Within ML-r²SCAN with HSE06's shift, amorphous Hf76La16Ti8 oxide (remark: a learned potential made the glass; this method failed a lab check) is found to have an estimated optical band gap (Tauc) of 4.58 eV.